Values estimated by a neural network for known or invented materials (not calculations).

compound & space group & method & remark & result \\
\hline
(112)-oriented Ca$_2$Au$_2$Pb surface & Immm, no. 71 & ML-r²SCAN & - & r²SCAN adsorption energy of O -0.8 eV \\
SbZr/a-SiO$_2$ & - & ML-r²SCAN & a learned potential made the glass; this method failed a lab check & effective workfunction Φ$_{eff}$ 4.2 eV \\